formula & symmetry & theory & result \\
\hline
hexagonal Yb3P6O6N8 & P63/mmc & ML-r2SCAN & formation energy -1.7 eV/atom \\
CaHfN2 & R-3m & ML-r2SCAN & shear modulus 144 GPa \\
orthorhombic Rb4Be2ZnSi3O11 & Pnma & ML-HSE06 & predicted band gap 5.8 eV \\
R3m KNO3(11-20)/R-3m GeSb2Te4(0001) interface & - & ML-r2SCAN+rVV10 with HSE06 band edges & valence offset (film less substrate) -3.1 eV \\